1. Sr2Ir2Al [Immm]: ML-DFT (PBEsol) estimated energy gap 0.00 eV
2. Ca [Im-3m], dilute Mo dopant: ML-r2SCAN meta-GGA solution energy E_sol (elemental solute reference) 1.84 eV
3. Ca2AlTaO6 [Fm-3m]: ML-r2SCAN meta-GGA (remark: without LO-TO splitting) highest phonon wavenumber at q = 0 (without LO–TO splitting) 899 cm⁻¹
4. 4H-SiC (000-1) with a MgY overlayer: ML-r2SCAN with HSE06 band edges (remark: this method failed a lab check) electron injection barrier 1.81 eV
5. Si19.6Al10.2Zr5.3O65 glass: ML-r2SCAN+rVV10 (remark: a learned potential made the glass) formation energy -3.10 eV atom⁻¹
6. CoCr3RhO12 [Amm2]: ML-r2SCAN+U E_f -1.38 eV atom⁻¹
7. Sr0.5Pb0.5Zr0.25Ti0.75O3/LaIn0.25Lu0.75O3 on BiScO3(001): an ML model of a dielectric-dependent hybrid with spin–orbit coupling (remark: this method failed a lab check) conduction band offset of LaIn0.25Lu0.75O3 with respect to Sr0.5Pb0.5Zr0.25Ti0.75O3 3.02 eV
8. Si3N4 [P31c], lithium at the silicon position: an ML model of the study of a defect (r2SCAN, against HSE06's band edges, with one trapped carrier's self-interaction removed) (remark: further charges may be stable) defect formation energy at mid-gap under the most favorable growth conditions 3.07 eV
9. Fe (110)/NiSi (210): ML-r2SCAN+rVV10 (remark: this method failed a lab check) work of interfacial separation per unit area 3.80 J m⁻²
10. PbHf0.25Ge0.75O3/NaNbO3 heterostructure, coherently strained to (001)-oriented NdGaO3: an ML model of a dielectric-dependent hybrid with spin–orbit coupling (remark: this method failed a lab check) valence band offset of PbHf0.25Ge0.75O3 with respect to NaNbO3 0.97 eV
11. BaCu4S3 (010) [Cmcm]/CuInSe2 (101) [I-42d] heterointerface: ML-r2SCAN+rVV10 with HSE06 band edges valence band offset of BaCu4S3 with respect to CuInSe2 0.41 eV
12. La2O2Te (101) [I4/mmm]/CdSe (110) [F-43m] heterointerface: ML-r2SCAN+rVV10 with HSE06 band edges valence band offset of La2O2Te with respect to CdSe 0.96 eV
13. ZnGa2Si2Ag2S9 [Pc]: ML-r2SCAN+rVV10 (remark: without LO-TO splitting) highest phonon wavenumber at q = 0 (without LO–TO splitting) 537 cm⁻¹
14. KAgSe4 [P212121], F on Se's site, in the growth that favours it most: ML-r2SCAN+rVV10 with HSE06 band edges (remark: further charges may be stable) defect formation energy E^f for a mid-gap Fermi level 1.42 eV
15. Na2MgCoF6 [R3]: ML-r2SCAN+U valence-band hole effective mass 33 m_e
16. YCu5 (10-10) [P6/mmm] on LaMg (110) [Pm-3m]: ML-r2SCAN+rVV10 (remark: this method failed a lab check) interface separation energy 2.43 J m⁻²
17. La2Ir5GaB2 [P4/mbm], (100) surface: ML-r2SCAN meta-GGA surface energy 1.51 J m⁻²
18. GeGaSbSe [Pca21]: ML-r2SCAN meta-GGA optical dielectric constant calculated with r2SCAN 11.0
19. Nb4OTe9I4 [C2/c]: ML-HSE06 hybrid DFT estimated energy gap 1.14 eV
20. amorphous Si78Sr17Mg5 oxide: an ML model of a learned potential ρ_mass 2.65 g/cm3
21. Ru(0001) on ZnO(10−10) (wurtzite structure): ML-r2SCAN+rVV10 (remark: this method failed a lab check) work of interfacial separation per unit area 1.94 J m⁻²
22. 1L-SnO contacted by TaS2: ML-r2SCAN+rVV10 with HSE06 band edges (remark: this method failed a lab check) electron injection barrier 3.28 eV
23. K4NaLiP18 [P1], potassium interstitial: ML-HSE06 hybrid DFT (remark: further charges may be stable) (+1/0) level relative to the valence band maximum 2.26 eV
24. Y11Ni4Ge6 [C2/m]: ML-r2SCAN meta-GGA E_f -0.78 eV atom⁻¹
25. amorphous Sb20Co44S36: ML-r2SCAN meta-GGA (remark: a learned potential made the glass) total dielectric constant (electronic + ionic) 20.8
26. β-Ga2O3 (001) with a Ru2Si overlayer: ML-r2SCAN meta-GGA interfacial energy per unit area (γ_int) 1.71 J m⁻²
27. double-layer PbBi2S4: ML-r2SCAN+rVV10 (remark: this method failed a lab check) separation work 0.280 J m⁻²
28. Cu2Al2Te3S [C2], lead at the aluminum position: ML-r2SCAN+rVV10 with HSE06 band edges (remark: further charges may be stable) (+1/0) level relative to the valence band maximum 0.66 eV
29. (100)-oriented Ca4MgAl2Si3O14 surface [P1], from the bulk band edges: ML-HSE06 hybrid DFT ionization potential 8.03 eV
30. (015)-oriented SmY6BeCo4Cu6 surface [Imm2]: ML-r2SCAN meta-GGA surface energy 1.28 J m⁻²
31. CoAl (110)/HfSiO4 (100): ML-r2SCAN+rVV10 with HSE06 band edges electron injection barrier 2.63 eV
32. Mg3Al5InN8 [P3m1]: ML-r2SCAN meta-GGA optical dielectric constant calculated with r2SCAN 4.63